Surrogate-model predictions

ZrO2 [P42/nmc], vacancy-assisted Mn on Zr sites (with V_Zr), q = -1, tetragonal by surrogate r2SCAN -> migration barrier 3.28 eV
HfSiO4 [I41/amd], iron migration by the interstitial mechanism, zircon-type, charge +2 by ML-estimated HSE06 -> migration barrier 0.67 eV
SiC, Bi_C–V_C complex, q = 0, 3C by surrogate HSE06 -> migration energy 6.09 eV
zinc-blende GaSb, Sc(Ga) diffusing via V(Ga), q = -3 by ML-predicted HSE06 -> migration barrier 1.97 eV